Surrogate-model predictions (not simulated directly):

Task: estimate the ML model of a learned potential result for amorphous 32.4La2O3-59.2SiO2-8.5Al2O3 (mol%).
Answer: density ρ 4.46 g/cc

Q: What does ML-r²SCAN+rVV10 give for the Al3Sc (111)/scheelite-structured HfGeO4 (112) interface (remark: this method failed a lab check)?
A: The work of separation is 2.10 J/m².

Q: What does ML-HSE06 give for the cesium yttrium hydride Cs3YH6 (space group C2/m, No. 12)?
A: The ΔE_f is -0.29 eV per atom.

Q: What does ML-r²SCAN+rVV10 give for amorphous Sb44Se33S23 (remark: a learned potential made the glass)?
A: The E is 19.8 GPa.

Q: What does ML-r²SCAN+rVV10 give for the V (110)/ilmenite-structured ZnTiO3 (10−14) interface (remark: this method failed a lab check)?
A: The work of separation is 2.96 J/m².

Q: What does ML-r²SCAN with HSE06 band edges give for I on O's site in BiInO3 (space group Pna21) (remark: further charges may be stable)?
A: The acceptor ionization energy (0/-) is 3.33 eV.

Q: What does ML-HSE06 + SOC give for GaAs0.875Sb0.125/In0.0625Al0.9375As0.5625P0.4375 on InAs(001) (remark: this method failed a lab check)?
A: The E_c(In0.0625Al0.9375As0.5625P0.4375) - E_c(GaAs0.875Sb0.125) is 0.44 eV.

Task: estimate the ML-r²SCAN+rVV10 with HSE06 band edges result for substitutional N (N_{Se}) in Se (space group P3121, No. 152) (remark: further charges may be stable).
Answer: (+/0) level relative to the valence band maximum 0.12 eV

Q: What does ML-r2SCAN give for CaMgSn2N4 (space group R-3m)?
A: The ΔE_f is -0.54 eV per atom.

Q: What does ML-r2SCAN give for La3IrPd2 (space group Cmmm)?
A: The ρ(300 K) is 26.5 micro-ohm cm.

Task: estimate the ML-r²SCAN+rVV10 result for P63/mmc AlTi4N3 (0001) with an I41/amd HfSiO4 (110) overlayer (remark: this method failed a lab check).
Answer: work of separation 2.66 J/m²

Task: estimate the ML-r²SCANh result for the zirconium tin oxide Zr2SnO6 (space group P42/mnm, No. 136).
Answer: ε_∞ 4.22

Q: What does an ML model of the study of adsorption in HSE06 (starting from r²SCAN+rVV10's structures) give for a (110) slab of Li2TeI4 (space group C2/m, No. 12)?
A: The E_ads of CO (HSE06) is -0.09 eV.

Task: estimate the ML-r²SCAN+rVV10 result for CdHg2Te2S (space group I-4m2, No. 119).
Answer: shear modulus μ 13.0 GPa

Task: estimate the ML model of a dielectric-dependent hybrid + SOC result for the β-AlGaO3/β-AlInxGa1−xO3 (x = 0.5) heterojunction on β-Al0.5Ga1.5O3(010) (remark: this method failed a lab check).
Answer: E_v(β-AlGaO3) - E_v(β-AlIn0.5Ga0.5O3) 0.00 eV

Task: estimate the ML-r2SCAN result for Au2BiAg2AlLa2 (space group F-43m, No. 216).
Answer: shear modulus μ 16.4 GPa